RbTi6Nb3Te2Pd2 (P-62m, No. 189); ML-r²SCAN+rVV10; estimated Eg: 0.00 eV
C6H6Cl2HgN2O (P-1, No. 2); ML-r²SCAN+rVV10; estimated Eg: 2.76 eV